Estimates, from a fitted model

Columns: ML-estimated static dielectric constant; ML-estimated bandgap [electron volts]
Ba3Mn3As2O14 is 12.2, 2.16
AgTa0.51Nb0.49O3 is 408, 2.79
AlCrSr2Te5 is 14.3, 0.91
BaSn2As2 is 27.3, 0.42
ScCd2F7 is 9.9, 6.99
Na2Co0.2Ca0.8V4O12 is 8.3, 2.10
GeC is 10.1, 2.58
Ti2SiSb2O9 is 48.0, 3.24
F12MgSb2 is 4.83, 6.65
Au0.9Bi0.1N5O14 is 4.70, 2.68
Ti2Ta2O9 [C2/m] is 33.9, 3.38
AgBiMoTeO8 is 25.6, 2.60
Zr0.83Sn0.2Se2 is 32.0, 0.87
Ca2EuTa2NbO11 is 28.4, 3.34
Ge3B2O9 is 5.6, 5.55
Al0.84Ga0.16N is 9.3, 5.43
SrCoH4O4 is 10.8, 3.26
TaTiGaO6 is 35.8, 3.48
BeWSe4 is 10.1, 1.22
Sr2EuNbO6 is 31.5, 3.46
Ca2Te2I2O5 is 9.6, 3.64
MgCd3CuTe4S is 10.4, 1.49
K2BaSiO4 [Pca21] is 10.0, 5.70
SbZn2O2(PO4) is 10.6, 3.96
Ba1.7Sr0.3ZnGe2O7 is 9.0, 4.91
CeCrHO5 is 11.1, 2.18
PrSc0.14In0.86O3 is 22.0, 4.07
Ce2Y6FeBS15 is 17.0, 1.60
I0.92Br0.08 is 5.2, 1.21
Ag4IrRuO6 [C2/m] is 14.1, 0.67
LuAgI4O12 [P21/c] is 10.2, 3.18
LaAgOSe is 21.4, 2.34